Surrogate-model predictions for possibly hypothetical materials.

crystal, symmetry, system, theory, remark, result
cubic Ca3In2Sn3O12, Ia-3d, -, ML-r2SCANh, -, static εr 11.7
trigonal tin disulfide (0001) on a HgCdS2 (100) (P-4m2) [zincblende (110)] substrate, -, -, ML-r2SCAN+rVV10 with HSE06 band edges, -, VBO (SnS2 − HgCdS2) -1.13 eV
glassy Si0.4Y0.38Al0.15B0.07O1.7, -, -, ML-DFT (r2SCAN), a learned potential made the glass, static relative permittivity 9.6
monoclinic ZrI2, P2_1/m, "Br at the I position, under the most favorable growth conditions for the defect", ML-r2SCAN+rVV10 with HSE06 band edges, further charges may be stable, defect formation energy at mid-gap 0.28 eV